Approximate values from a learned model:

Within ML-r2SCAN+rVV10 with HSE06 band edges, the ThTe(110) (Pm-3m)/CaSnO₃(01-12) (R-3) contact (remark: this method failed a lab check) is found to have an electron Schottky barrier of 0.3 eV.
Within ML-r2SCAN+rVV10 with HSE06 band edges, the LaPd₃(100) (Pm-3m)/SrZrO₃(001) (Pnma) contact (remark: this method failed a lab check) is found to have an electron Schottky barrier of 1.3 eV.
the Cs(110) (Im-3m)/CdGa₂O₄(111) (Fd-3m) contact was studied in ML-r2SCAN+rVV10 with HSE06 band edges (remark: this method failed a lab check), where its electron Schottky barrier equals -0.1 eV.
the TaN(100) (Fm-3m)/La₂O₃(01-11) (P-3m1) contact was studied in ML-r2SCAN+rVV10 with HSE06 band edges (remark: this method failed a lab check), where its electron Schottky barrier equals 1.1 eV.
Within ML-r2SCAN+rVV10 with HSE06 band edges, the NiTe₂(0001) (P-3m1)/FeF₂(101) (P4₂/mnm) contact (remark: this method failed a lab check) is found to have an electron Schottky barrier of 2.1 eV.
the In(001) (I4/mmm)/BP(100) (F-43m) contact was studied in ML-r2SCAN+rVV10 with HSE06 band edges (remark: this method failed a lab check), where its electron Schottky barrier equals 1.2 eV.
Within ML-r2SCAN+rVV10 with HSE06 band edges, Pnnm Ti2Se(100) on P41212 TeO2(101) (remark: this method failed a lab check) is found to have an electron Schottky barrier of 1.3 eV.
Within ML-r2SCAN+rVV10 with HSE06 band edges, the MgAg(110) (Pm-3m)/LaAlO₃(110) (Pm-3m) contact (remark: this method failed a lab check) is found to have an electron Schottky barrier of 0.6 eV.
the WSi₂(001) (I4/mmm)/Cu₂SiS₃(010) (Cc) contact, lattice match 2 was studied in ML-r2SCAN+rVV10 with HSE06 band edges (remark: this method failed a lab check), where its electron Schottky barrier equals 1.5 eV.
Within ML-r2SCAN+rVV10 with HSE06 band edges, the LaPd₃(111) (Pm-3m)/AlP(110) (F-43m) contact (remark: this method failed a lab check) is found to have an electron Schottky barrier of 0.8 eV.
the LaSb(100) (Fm-3m)/Si₃N₄(10-10) (P6₃/m) contact was studied in ML-r2SCAN+rVV10 with HSE06 band edges (remark: this method failed a lab check), where its electron Schottky barrier equals 3.6 eV.
Within ML-r2SCAN+rVV10 with HSE06 band edges, the LaMg(110) (Pm-3m)/PtO₂(100) (Pnnm) contact (remark: this method failed a lab check) is found to have an electron Schottky barrier of 0.8 eV.